Surrogate-model predictions

Q: What does ML-estimated r2SCAN give for Ba_Ti–V_Ti pair in TiC (Fm-3m) (rock-salt)?
A: The rate-limiting migration barrier is 5.03 eV.